Output of a DFT surrogate for real and hypothetical materials (not calculations).

ML-HSE06 gives Zn2Au2O5 (Pna21) an estimated E_gap of 2.7 eV.